Approximate values: calculated results with some random noise added.

Note on Al substituting for Ge or Si at the Si0.5Ge0.5/Si(111) heterointerface (1.95×10¹⁴ per cm²) (remark: the alloy is an ordered stand-in): ΔE vs. main interface site (Si site, Si interior) with approximate r²SCAN is about 0.27 eV.
The conduction band step from BaCu2O2 to WSe2 for a film of hexagonal WSe2(0001) on tetragonal BaCu2O2(100), according to approximate r2SCAN+rVV10 with HSE06 band edges, is -1.7 eV.
With approximate r²SCAN, the highest transition-state energy among solute hops for migration of the Ni_Be–V_Be pair in wurtzite beryllium oxide (P6_3mc, -2 charge state, unpaired electrons: 2) is 0.27 eV.
At the approximate HSE06 level, the pair binding energy (positive = bound) for E_F at midgap for a F dopant on an O site paired with a Sb dopant on a Ge site (F_O–Sb_Ge) in rutile germanium dioxide is -0.94 eV.
The highest transition-state energy among solute hops for migration of the Se_Si–V_Si pair in diamond-cubic silicon (Fd-3m, +1 charge state, unpaired electrons: 1) (remark: The lowest form's or the saddle's largest moves, in the smaller cell and then in HSE06, add up to over 0.8 Å, so HSE06's value is less sure), according to approximate HSE06, is 1.98 eV.
The E(Ga site, GaAs atomic layer 3) − E(main interface site) that approximate HSE06 assigns to boron substituted for aluminum or gallium at the interface between Al0.25Ga0.75As and the GaAs(001) substrate (1.56×10¹⁴ per cm²) is about 0.03 eV.
Checked the approximate HSE06 with spin–orbit coupling conduction band step from ZnS0.5Te0.5 to MgS0.9375Te0.0625 for the junction between ZnS0.5Te0.5 and MgS0.9375Te0.0625, pseudomorphic on ZnSe(001) and got about 0.21 eV.
Checked the approximate HSE06 (0/-1) acceptor level above the valence band for a Sr dopant on a Hf site paired with an Y dopant on a Hf site (Sr_Hf–Y_Hf) in HfZrO4 (HZO) (Pc, an ordered alloy) and got 1.1 eV.
The work of interfacial separation per unit area that approximate r2SCAN+rVV10 assigns to HfO2(210) (polar orthorhombic hafnia structure) covered by Pt3Sn(111) (remark: this method failed a lab check: a work of adhesion's change between two substrates) is about 1.22 J/m².
